Values estimated by a neural network for known or invented materials (not calculations)

crystal; symmetry; functional; compression modulus [GPa]
Sr7CrPb3N3; I4/mmm, No. 139; ML-r²SCAN; 44.5